Output of a DFT surrogate for known or invented materials:

Calculations on Er2Ru4O11 in C2/c with ML-r2SCAN meta-GGA yield a hole density of states mass of 7.7 m_e.
Calculations on H12 N10 O3 Si6 in P-1 with ML-r2SCAN+rVV10 yield a hole density of states mass of 6.0 m_e.